ML-DFT (r2SCAN) predicts that Sc12SnTe3 in Pmmm has a plasma frequency of 2.13 eV.
ML-HSE06 + SOC predicts that Al0.4375Ga0.5625As/AlAs0.5P0.5 on GaAs(110) (remark: this method failed a lab check) has a hole barrier from the first layer into the second of 0.51 eV.